Compound & Symmetry & Theory & Bulk resistivity × electron mean free path [×10⁻¹⁶ Ω m²] \\
\hline
RhCuCaGe$_{2}$ & I$\bar{4}$m2 & ML-r²SCAN & 11.7 \\
GaNbSc & P4/nmm & ML-r²SCAN & 18.8 \\
Ba$_{5}$Si$_{2}$Ni$_{2}$ & Pbam & ML-r²SCAN & 60.1 \\
Zr$_{2}$Ca & R$\bar{3}$m & ML-r²SCAN & 22.7 \\
Sc$_{3}$Pd$_{4}$Y & R$\bar{3}$m & ML-r²SCAN & 10.9 \\
Sr2Au4Sn3Sb & P-4m2 & ML-r²SCAN & 18.7 \\
YGeTi2 & P4/mmm & ML-r²SCAN & 29.0 \\
GaSn$_{2}$Sc$_{5}$ & I4/mcm & ML-r²SCAN & 32.1 \\